Neural-network predictions:

Cs2AgVTeS3 [Cc, monoclinic], Vac_{Ag}^{0}
functional: ML-r2SCAN+rVV10
change of the net moment by a vacancy: 0.505 μB

film of TiB2(10-12) [P6/mmm] on CdSiAs2(110) [I-42d]
functional: ML-r2SCAN+rVV10 with HSE06 band edges
remark: this method failed a lab check
hole barrier: 0.70 eV

BaAuS2F [P-1, triclinic]
functional: ML-r2SCAN+rVV10 shifted to the HSE06 gap
refractive index at 589 nm (along c): 2.63

Yb3NiPt2 [Cmmm]
functional: ML-DFT (r2SCAN)
plasmonic quality −ε1/ε2 at 633 nm: 0.42